Approximate values: calculated results with some random noise added.

Q: What is the approximate hybrid DFT (HSE06) binding energy (positive if they attract) (C_O(+6) + S_O(0) → C_O–S_O(+6)) for a defect pair of sulfur substituting for oxygen and carbon substituting for oxygen (S_{O}–C_{O}) in monoclinic HfO2 (P21/c, no. 14) (remark: C_O–S_O(+6) may not be converged; the host may rearrange around C_O(+6); C_O(+6) may not be converged; a level of C_O–S_O may be missing)? A: 1.5 eV.
Q: What is the approximate hybrid DFT (HSE06) binding energy (positive if they attract) (Si_N(-1) + Si_N(-1) + 2 e⁻ → Si_N–Si_N(-4)) for a defect pair of a silicon-on-nitrogen antisite defect and a silicon-on-nitrogen antisite defect (Si_{N}–Si_{N}) in beta-Si3N4 (remark: Si_N–Si_N(-4) may not be converged; some electrons of Si_N–Si_N(-4) may be the host's own)? A: about 1.06 eV.
System: S on O's site next to a vacancy of Hf in monoclinic HfO2 (P21/c) (remark: S_O–v_Hf can rearrange into a lower defect; v_Hf(-4) may not be converged); functional: approximate hybrid DFT (HSE06); binding energy (positive if they attract) (Fermi level at the conduction band's bottom): 1.4 eV.
The approximate hybrid DFT (HSE06) data give the binding energy (positive if they attract) (Fermi level at the conduction band's bottom) for a defect pair of a hydrogen interstitial and carbon substituting for sulfur (H_{i}–C_{S}) in 2H-WS2 as 3.70 eV.
Turning to a defect pair of silicon substituting for aluminum and nitrogen substituting for oxygen (Si_{Al}–N_{O}) in rhombohedral LaAlO3 (remark: N_O–Si_Al(+5) may not be converged), the approximate DFT (r2SCAN) binding energy (positive if they attract) (N_O(+4) + Si_Al(+1) → N_O–Si_Al(+5)) amounts to -1.0 eV.
Estimated binding energy (positive if they attract) (Y_Al(0) + v_Al(-1) → Y_Al–v_Al(-1)) for a defect pair of an aluminum-site vacancy and yttrium substituting for aluminum (V_{Al}–Y_{Al}) in w-AlN (remark: Y_Al–v_Al can rearrange into a lower defect; v_Al can rearrange into a lower defect) (approximate DFT (r2SCAN)): about 0.9 eV.
The approximate hybrid DFT (HSE06) value of the binding energy (positive if they attract) (Fermi level at the valence band's top) for Na on Zn's site next to S on O's site in wurtzite ZnO (P63mc) (remark: Na_Zn–S_O(+5) can rearrange into a lower defect; the host may rearrange around Na_Zn–S_O(+5); Na_Zn–S_O(+5) may not be converged; a level of Na_Zn may be missing; the host may rearrange around S_O(+2)) is about 4.18 eV.
For the binding energy (positive if they attract) (Sc_Hf(-1) + W_Hf(0) → Sc_Hf–W_Hf(-1)) of a defect pair of tungsten substituting for hafnium and scandium substituting for hafnium (W_{Hf}–Sc_{Hf}) in monoclinic HfO2 (P21/c, no. 14), approximate hybrid DFT (HSE06) yields about -0.3 eV.
